* Hf [P6$_{3}$/mmc, No. 194], Si as a dilute alloying solute: ML-DFT (r2SCAN) solution enthalpy referenced to the pure solute element -0.59 eV
* Ti [P6$_{3}$/mmc, No. 194], Mg as a dilute alloying solute: ML-DFT (r2SCAN) solution enthalpy referenced to the pure solute element 0.65 eV